# Estimates from a network trained on simulations for known or invented materials

| Crystal | Method | Schottky barrier Φn [eV] |
|---|---|---|
| TiAl(101) deposited on ZrSiO4(100) (zircon type) | ML-r²SCAN+rVV10 with HSE06 band edges | 1.66 |
| Pb(001) deposited on ZnTiO3(10−14) (ilmenite type) | ML-r²SCAN+rVV10 with HSE06 band edges | 0.94 |
| Cu(111) on Bi2O3(010) (bismite structure) | ML-r²SCAN+rVV10 with HSE06 band edges | 1.25 |
| Ta(110) deposited on Pb-terminated PbTiO3(100) (tetragonal perovskite type) | ML-r²SCAN+rVV10 with HSE06 band edges | 0.49 |
| CuPd(110) deposited on LiGaO2(010) (β-NaFeO2 type) | ML-r²SCAN+rVV10 with HSE06 band edges | 1.99 |
| CoAl(110) deposited on Ga2O3(100) (β-gallia structure) | ML-r²SCAN+rVV10 with HSE06 band edges | 0.31 |
| Ni(111) deposited on ZnO(11−20) (wurtzite type) | ML-r²SCAN+rVV10 with HSE06 band edges | 0.20 |
| W(110) deposited on LiAlO2(100) (γ-LiAlO2 type) | ML-r²SCAN+rVV10 with HSE06 band edges | 2.28 |
| Hf(0001) deposited on MgO(110) (rock salt type) | ML-r²SCAN+rVV10 with HSE06 band edges | 2.21 |
| Pt(111) deposited on ZnWO4(010) (wolframite type) | ML-r²SCAN+rVV10 with HSE06 band edges | 1.29 |
| Ir(001) on Hf-ended SrHfO3(101) (orthorhombic perovskite structure) | ML-r²SCAN+rVV10 with HSE06 band edges | 3.14 |
| Ti(0001) on Ta2O5(110) (B-type pentoxide structure) | ML-r²SCAN+rVV10 with HSE06 band edges | 0.58 |
| Au(111) deposited on LaScO3(100) (orthorhombic perovskite type) | ML-r²SCAN+rVV10 with HSE06 band edges | 3.16 |
| Cd(0001) deposited on ZrO2(001) (baddeleyite structure) | ML-r²SCAN+rVV10 with HSE06 band edges | 0.91 |
| W(110) deposited on MoO3(100) (molybdite type) | ML-r²SCAN+rVV10 with HSE06 band edges | 0.35 |
| Ce(111) on CaF2(111) (fluorite structure) | ML-r²SCAN+rVV10 with HSE06 band edges | 2.20 |
| Sc(0001) deposited on Al2O3(100) (β-gallia structure) | ML-r²SCAN+rVV10 with HSE06 band edges | 1.52 |
| V(110) deposited on Nb2O5(100) (B-type pentoxide type) | ML-r²SCAN+rVV10 with HSE06 band edges | 0.36 |
| CuAu(101) deposited on Ta2O5(111) (B-type pentoxide type) | ML-r²SCAN+rVV10 with HSE06 band edges | 1.25 |
| Rh(001) deposited on Ga2O3(010) (β-gallia structure) | ML-r²SCAN+rVV10 with HSE06 band edges | 1.32 |
| NiAl(110) deposited on Sr-terminated SrSnO3(010) (orthorhombic perovskite type) | ML-r²SCAN+rVV10 with HSE06 band edges | 0.04 |
| Ir(001) deposited on Y2Si2O7(111) (thortveitite type) | ML-r²SCAN+rVV10 with HSE06 band edges | 2.97 |
| Pb(111) on HfSiO4(101) (zircon structure) | ML-r²SCAN+rVV10 with HSE06 band edges | 3.57 |
| Ir(111) deposited on SrMoO4(001) (scheelite type) | ML-r²SCAN+rVV10 with HSE06 band edges | 1.37 |